Estimated by a model fitted to DFT

ML-predicted DFT-HSE06 run on Si2N2O (space group Cmc21), defect pair of a Be interstitial defect and a Zn-for-Si substitution finished: binding energy (positive if they attract) (Fermi level at mid-gap) = 3.61 eV
estimated DFT-HSE06 run on zinc-blende BN, defect pair of a Li interstitial defect and a Cu-for-B substitution finished: binding energy (positive if they attract) (between neutral defects) = 6.17 eV
estimated DFT-HSE06 run on wurtzite AlN (space group P63mc), Cl on N's site next to Ga on Al's site finished: binding energy (positive if they attract) (Fermi level at the conduction band's bottom) = 0.67 eV
surrogate DFT-HSE06 run on sapphire (Al2O3), defect pair of an O monovacancy and a Li-for-Al substitution finished: binding energy (positive if they attract) (Li_Al(-2) + v_O(+2) → Li_Al–v_O(0)) = 2.62 eV
surrogate DFT-HSE06 run on zircon-type ZrSiO4, defect pair of a Ti-for-Si substitution and a Li-for-Zr substitution finished: binding energy (positive if they attract) (Li_Zr(-3) + Ti_Si(0) → Li_Zr–Ti_Si(-3)) = 0.38 eV
ML-DFT-HSE06 run on 4H-SiC, defect pair of a Lu-for-C substitution and a Cd-for-Si substitution finished: binding energy (positive if they attract) (Cd_Si(0) + Lu_C(+3) → Cd_Si–Lu_C(+3)) = 2.63 eV
estimated DFT-HSE06 run on B1 MgO, defect pair of a Mg monovacancy and a F-for-O substitution finished: binding energy (positive if they attract) (F_O(+1) + v_Mg(0) → F_O–v_Mg(+1)) = 0.62 eV
ML-estimated DFT-HSE06 run on anatase TiO2 (space group I41/amd), defect pair of a Mg-for-Ti substitution and a Lu-for-Ti substitution finished: binding energy (positive if they attract) (Lu_Ti(-1) + Mg_Ti(-2) → Lu_Ti–Mg_Ti(-3)) = -0.2 eV